crystal	symmetry	functional	static dielectric constant ε_0
SnFeLi2O4	No. 15	ML-r²SCAN+U	16.7
Sn3Zn3Li6Se8S4	No. 2	ML-r²SCAN and r²SCAN+rVV10	8.4
LiTiNbO5	Cmc21	ML-r2SCAN	24.1
CdMgTe2	No. 82	ML-r²SCAN and r²SCAN+rVV10	8.7